Estimated by a model fitted to DFT

We ran surrogate HSE06 on the Re_Ga-Sc_Ga pair in wurtzite GaN (remark: shallow levels aren't counted) and found that its location of ε(+2/+1) above the valence band edge is 1.6 eV.
We ran ML-HSE06 on Mo occupying one Ga site in the first coordination shell of a single Sn atom replacing Ga in zinc-blende GaP (remark: shallow levels aren't counted) and found that its +1/0 charge-state transition energy above the VBM is 1.41 eV.
When the N_O-Cu_i pair in hexagonal La2O3 (P-3m1) is calculated with ML-estimated HSE06 (remark: shallow levels aren't counted), the ε(0/-2) − E_V is 4.74 eV.
We ran ML-estimated HSE06 on the nearest-neighbour pair of Li on the W sublattice and Cu on the W sublattice in bulk 2H-WS2 (remark: shallow levels aren't counted) and found that its ε(-2/-3) − E_V is 1.24 eV.
When Al on Zr's site next to Si on Zr's site in monoclinic ZrO2 is calculated with surrogate HSE06 (remark: shallow levels aren't counted), the ε(+2/+1) above the valence band maximum is 0.43 eV.
When O at an interstitial site paired with Li occupying one Ga site at nearest-neighbour distance in β-Ga2O3 (C2/m) is calculated with ML-predicted HSE06 (remark: shallow levels aren't counted), the ε(+1/0) above the valence band maximum is 1.24 eV.
We ran ML-HSE06 on the Ti monovacancy in the first coordination shell of the Li_i defect in anatase TiO2 (remark: shallow levels aren't counted) and found that its ε(+1/-3) referenced to the valence band edge is 1.71 eV.
We ran ML-predicted HSE06 on the first-neighbour pair formed by an extra Fe atom between lattice sites and substitutional Pd on the Si site in diamond cubic Si (remark: shallow levels aren't counted) and found that its 0/-1 level relative to the VBM is 0.95 eV.
We ran surrogate HSE06 on the first-neighbour pair formed by Br substituting for O and Cl substituting for O in θ-Al2O3 (remark: shallow levels aren't counted) and found that its ε(+2/0) − E_V is 5.56 eV.
We ran ML-HSE06 on Al on In's site next to Be on In's site in bixbyite In2O3 (Ia-3) (remark: shallow levels aren't counted) and found that its 0/-1 level, VBM-referenced is 1.33 eV.
We ran ML-HSE06 on the In_Cu-Zr_Cu complex in cuprite Cu2O (remark: shallow levels aren't counted) and found that its transition level above valence band (+2/+1) is 0.63 eV.
We ran ML-predicted HSE06 on a complex of a missing Hf atom and a Be interstitial in polar orthorhombic HfO2 (remark: shallow levels aren't counted) and found that its transition level above valence band (0/-2) is 1.52 eV.
We ran ML-predicted HSE06 on interstitial F beside Be at a Zn site in zinc-blende ZnTe (remark: shallow levels aren't counted) and found that its transition level above valence band (0/-1) is 0.27 eV.
We ran ML-HSE06 on a complex of Ti at a site normally held by La and Ti on the La sublattice at nearest-neighbour separation in rhombohedral LaAlO3 (R-3c) (remark: shallow levels aren't counted) and found that its 0/-1 charge-state transition energy above the VBM is 4.4 eV.
When the 1NN complex of B on the Sn sublattice with one Hf atom in place of a host Sn atom in rutile SnO2 (P42/mnm) is calculated with ML-predicted HSE06 (remark: shallow levels aren't counted), the transition level above valence band (+2/+1) is 0.23 eV.
We ran ML-HSE06 on F in place of one O atom next to S substituting for O in α-quartz SiO2 (remark: shallow levels aren't counted) and found that its (+1/-1) level measured from the valence band maximum is 5.11 eV.
We ran surrogate HSE06 on a complex of Na replacing a Si atom and an extra, interstitial Li atom in 4H-SiC (remark: shallow levels aren't counted) and found that its ε(+1/0) above the valence band maximum is 0.3 eV.
We ran ML-predicted HSE06 on Nb on Y's site next to Ti on Y's site in cubic Y2O3 (remark: shallow levels aren't counted) and found that its (+1/0) level measured from the valence band maximum is 4.18 eV.
We ran estimated HSE06 on the nearest-neighbour configuration of Li substituting for Sc and the Mg_Sc substitutional defect in cubic Sc2O3 (remark: shallow levels aren't counted) and found that its transition level above valence band (-1/-3) is 1.68 eV.
We ran ML-estimated HSE06 on the Na-on-Ge substitution adjacent to the Ga-on-Ge substitution in rutile GeO2 (remark: shallow levels aren't counted) and found that its transition level above valence band (-3/-4) is 2.35 eV.
When a molybdenum atom occupying a tungsten site next to silicon at a tungsten site in 2H-WSe2 is calculated with ML-predicted HSE06 (remark: shallow levels aren't counted), the transition level above valence band (0/-1) is 0.42 eV.
When the nearest-neighbour configuration of a single Ti atom replacing Zn and W at a site normally held by Ga in InGaZnO4 (P2/m) (an ordered alloy) is calculated with surrogate HSE06 (remark: shallow levels aren't counted), the transition level above valence band (+3/+2) is 2.86 eV.
When substitutional aluminum on the silicon sublattice paired with substitutional tin on the silicon sublattice in orthorhombic Si2N2O is calculated with surrogate HSE06 (remark: shallow levels aren't counted), the +1/0 charge-state transition energy above the VBM is 0.07 eV.
When an extra, interstitial potassium atom next to a N_i interstitial in wurtzite BeO is calculated with estimated HSE06 (remark: shallow levels aren't counted), the energy of the +2/+1 transition above the valence band top is 1.86 eV.
When a single K atom replacing Al and substitutional Na on the Al site on neighbouring sites in cubic AlAs is calculated with surrogate HSE06 (remark: shallow levels aren't counted), the +1/0 level relative to the VBM is 0.09 eV.
When S on N's site next to interstitial Be in hexagonal BN is calculated with ML-estimated HSE06 (remark: shallow levels aren't counted), the 0/-1 level relative to the VBM is 5.19 eV.
We ran ML-estimated HSE06 on sulfur in place of one oxygen atom next to tellurium on the oxygen site in wurtzite ZnO (remark: shallow levels aren't counted) and found that its energy of the +1/0 transition above the valence band top is 0.75 eV.
When cadmium substituting for silicon next to sodium replacing a silicon atom in β-Si3N4 (P63/m) is calculated with ML-estimated HSE06 (remark: shallow levels aren't counted), the 0/-1 thermodynamic level (from VBM) is 1.2 eV.
We ran estimated HSE06 on Lu at a site normally held by Zr directly beside substitutional Ga on the Hf site in HfZrO4 (Pc) (an ordered alloy) (remark: shallow levels aren't counted) and found that its 0/-2 level, VBM-referenced is 1.21 eV.
We ran ML-estimated HSE06 on the As_N-Y_Al complex in wurtzite AlN (P63mc) (remark: shallow levels aren't counted) and found that its +1/0 level, VBM-referenced is 1.59 eV.
When the P-on-Ce substitution paired with a single K atom replacing Ce at nearest-neighbour distance in ceria (CeO2) (Fm-3m) is calculated with ML-HSE06 (remark: shallow levels aren't counted), the 0/-2 thermodynamic level (from VBM) is 1.29 eV.
We ran ML-predicted HSE06 on Mg on Hf's site next to Ti on Hf's site in HfSiO4 (I41/amd) (remark: shallow levels aren't counted) and found that its -1/-2 charge-state transition energy above the VBM is 1.04 eV.